README: all listed values are machine-learned estimates of what the stated method would give and should not be cited as calculations or measurements. Some random noise has been added.

The surrogate r2SCAN+rVV10 data give the work of separation after relaxation for the interface between Pd (111) and α-cristobalite-type SiO₂ (101) containing 11.0 atoms/nm² of fluorine (remark: this method failed a lab check: a work of adhesion's change between two substrates) as about 0.84 J/m^2.
For a system consisting of AlF₃ (011̄2) coated with TiAl (101), with 6.9e14 titanium atoms per square centimetre at the boundary (remark: not checked against measurements), the surrogate DFT-r2SCAN interfacial work of separation is 1.5 J/m^2.
The table lists the surrogate r2SCAN+rVV10 interfacial work of separation (both surfaces relaxed, impurity retained by the one that binds it more strongly) for Pt (111)/PtCoO₂ (011̄2) with fluorine at an areal density of 10.6 nm^-2 between film and substrate (remark: this method has passed no lab check, and failed one on pairs that react) as 2.0 J/m^2.
The entry for the TiN (001)/RuSi (110) interface with sulfur at 10.2 atoms per nm² (remark: not checked against measurements) records the surrogate DFT-r2SCAN work of separation after relaxation as about 0.7 J/m^2.
Within the surrogate DFT-r2SCAN approximation, the impurity-modified work of separation for Sn (100) on LiNbO₃ (112̄0) with 1.08 ML of carbon between them (remark: not checked against measurements) takes the value 0.28 J/m^2.
For the Cu (001)/W₂C (111) junction incorporating 8.2 atoms/nm² of hydrogen (remark: not checked against measurements), we find the surrogate DFT-r2SCAN work of separation after relaxation to be 2.2 J/m^2.
The surrogate r2SCAN+rVV10 interfacial work of separation for Co (0001) on BaO (001) with 0.33 ML of fluorine between them (remark: this method failed a lab check: a work of adhesion's change between two substrates) is about 1.28 J/m^2.
The surrogate r2SCAN+rVV10 data give the impurity-modified work of separation for the Ti (0001)/VSi-ended V₃Si (001) stack with hydrogen at 3.7 atoms per nm² between the layers (remark: this method has passed no lab check, and failed one on pairs that react) as about 4.3 J/m^2.
Within surrogate DFT-r2SCAN, the work of separation (relaxed, with the impurity staying on whichever surface gives the lower energy) for Pb (111) on Ti-ended Ti₂AlC (0001) with 1.1e15 chlorine atoms per square centimetre trapped beneath the film (remark: not checked against measurements) comes to 0.1 J/m^2.
